Estimated by a model fitted to DFT

When CsCl-type YbIn (111) deposited on fcc Cu (111) is calculated with ML-r2SCAN+rVV10, the W_sep is 2.6 J/m^2.
We ran ML-r2SCAN+rVV10 on Cmc21 Ca3Ti2O7(100) on Pnma Sb2Se3(100) and found that its W_sep is 0.35 J/m^2.
When cubic Fe3O4 (100) deposited on C40 NbGe2 (0001) is calculated with ML-r2SCAN+rVV10, the W_sep is 2.04 J/m^2.
We ran ML-r2SCAN+rVV10 on β-Mo2N (100) deposited on γ′-Cu3Al (001) and found that its W_sep is 2.91 J/m^2.